These calculated values have been blurred a little, so none is exact

* wurtzite ZnO (P63mc), F on O's site next to Sn on Zn's site: approximate HSE06 E_bind (positive if bound) for Fermi level at the conduction band minimum 0.76 eV